Estimated by a model fitted to DFT

InP, Be atom at an interstitial site [0], zinc-blende / estimated r2SCAN / activation energy for migration: 1.01 eV
SiC, Sr_Si-V_Si pair in the 0 charge state, 3C / ML-estimated r2SCAN / activation energy for migration: 5.2 eV
BAs [F-43m], migration of interstitial rhenium, zinc-blende, charge 0 / surrogate r2SCAN / long-range migration barrier: 2.07 eV
GaN [P63mc], interstitial I diffusion, wurtzite, charge +1 / ML-r2SCAN / migration energy: 1.14 eV
Pt, O substituting Pt and migrating via a Pt vacancy, fcc / surrogate r2SCAN / migration barrier: 0.8 eV
Hf0.5Zr0.5O2 in hafnia's polar orthorhombic form, with Hf and Zr in alternate (001) planes, Au(i) in the +1 charge state / ML-predicted r2SCAN / rate-limiting migration barrier: 1.32 eV
fluorite-type CoSi2, He_int / estimated r2SCAN / hopping barrier for long-range diffusion: 0.4 eV
Ga2O3 [C2/m], Mn hopping via vacancies, β-phase, on Ga's site, paired with a vacancy of Ga, charge -3 / estimated r2SCAN / diffusion barrier: 1.95 eV
WSe2 [P63/mmc], -1 state of P on interstitial sites, bulk 2H / ML-predicted HSE06 / migration energy: 1.22 eV
θ-Al2O3, Ta_int [+5] / surrogate HSE06 / long-range migration barrier: 2.32 eV
Si, Hf on the Si site paired with a Si vacancy carrying total charge -2, diamond-cubic / surrogate r2SCAN / activation energy for migration: 2.27 eV
rock-salt MgO, +3 state of substitutional I on the O sublattice diffusing with a O vacancy / surrogate r2SCAN / energy barrier for diffusion (excluding formation): 2.91 eV
diamond, -2 state of vacancy-assisted Cd on C sites (with V_C) / ML-r2SCAN / activation energy for migration: 9.29 eV
ZnTe [F-43m], C(Te) diffusing via V(Te) with charge -2, zinc-blende / ML-estimated r2SCAN / energy barrier for diffusion (excluding formation): 2.17 eV
ZnSe [F-43m], Fe in interstitial configuration in the 0 charge state, zinc-blende / ML-estimated r2SCAN / migration barrier: 0.53 eV
ZrO2 [P42/nmc], Te_O–V_O complex, q = 0, tetragonal / ML-r2SCAN / long-range migration barrier: 3.15 eV
In2O3 [Ia-3], Pt migration by the interstitial mechanism, bixbyite, charge 0 / ML-predicted r2SCAN / migration barrier: 1.45 eV
Sc2O3, Ca interstitial with charge +2, bixbyite / ML-predicted r2SCAN / migration barrier: 1.83 eV
LaAlO3 [R-3c], In interstitial in charge state +3, rhombohedral / ML-estimated HSE06 / hopping barrier for long-range diffusion: 1.24 eV
β-Si3N4, +3 state of P on interstitial sites / ML-estimated HSE06 / activation energy for migration: 0.67 eV
wurtzite ZnO, Ti_Zn with a neighbouring V_Zn with charge 0 / ML-predicted HSE06 / kinetic barrier to long-range diffusion: 1.62 eV
orthorhombic Si2N2O, N-site C with an adjacent N vacancy in the +2 charge state / ML-r2SCAN / activation energy for migration: 3.99 eV
La2O3, Ni on interstitial sites [+1], hexagonal / ML-estimated HSE06 / energy barrier for diffusion (excluding formation): 0.72 eV
SiGe, ordered as zinc blende (the real alloy is random), interstitial Ru atoms with charge +2 / estimated HSE06 / hopping barrier for long-range diffusion: 1.4 eV
ZrSiO4, interstitial Ge atom, q = 0, zircon-type / estimated r2SCAN / hopping barrier for long-range diffusion: 0.4 eV
GaP [F-43m], O hopping via vacancies, zinc-blende, on P's site, paired with a vacancy of P, charge +2 / ML-r2SCAN / energy barrier for diffusion (excluding formation): 2.64 eV
zinc-blende AlAs, mobile interstitial N in the +1 charge state / estimated HSE06 / migration enthalpy: 1.87 eV
BN [F-43m], Ca migration by the vacancy mechanism, zinc-blende, on B's site, paired with a vacancy of B, charge -4 / estimated r2SCAN / activation energy for migration: 3.56 eV
Nb [Im-3m], vacancy-mediated Pt diffusion, bcc, on Nb's site, paired with a vacancy of Nb / ML-predicted r2SCAN / migration barrier: 1.38 eV